Values estimated by a neural network (not calculations)

amorphous Te69La25Al6 oxide by ML-r2SCAN+rVV10 (remark: a learned potential made the glass) -> density 5.51 g/cm³
amorphous Ge55In3S20Se22 by ML-r2SCAN+rVV10 (remark: a learned potential made the glass) -> density 4.53 g/cm³
amorphous Al26Zn27Ga25Sn22 oxide by ML-r2SCAN+rVV10 (remark: a learned potential made the glass) -> density 5.19 g/cm³
amorphous Y52As14Se34 by ML-r2SCAN+rVV10 (remark: a learned potential made the glass) -> density 5.18 g/cm³
amorphous B47K31Co14Al8 oxide by ML-r2SCAN+rVV10 (remark: a learned potential made the glass) -> density 2.49 g/cm³
glassy CoSc (atomic ratio Co:Sc = 92:8) by ML-r2SCAN (remark: a learned potential made the glass) -> density 8.19 g/cm³
Hf–Mg–Ti–O glass (24.8 at.% Hf, 7.9 at.% Mg, 3.2 at.% Ti and 64 at.% O) by ML-r2SCAN+rVV10 (remark: a learned potential made the glass) -> density 8.04 g/cm³
glassy WMoB (atomic ratio W:Mo:B = 60:12:28) by ML-r2SCAN (remark: a learned potential made the glass) -> density 15.67 g/cm³
amorphous Lu88Hf12 oxynitride with 60% N by ML-r2SCAN+rVV10 (remark: a learned potential made the glass) -> density 9.80 g/cm³
amorphous Ta68Sc32 oxide by ML-r2SCAN+rVV10 (remark: a learned potential made the glass) -> density 6.88 g/cm³
Ta–Ga–O glass (27.1 at.% Ta, 2 at.% Ga and 70.8 at.% O) by ML-r2SCAN+rVV10 (remark: a learned potential made the glass) -> density 7.31 g/cm³
Ga–In–Si–Hf–O glass (18.5 at.% Ga, 7.9 at.% In, 6.4 at.% Si, 4.9 at.% Hf and 62.3 at.% O) by ML-r2SCAN+rVV10 (remark: a learned potential made the glass) -> density 5.67 g/cm³